# ML estimates for materials that may not exist (not calculations)

ML-r2SCAN run on PdTe2/InGaAs2(001) interface finished: areal energy density of the interface = 0.60 J/m^2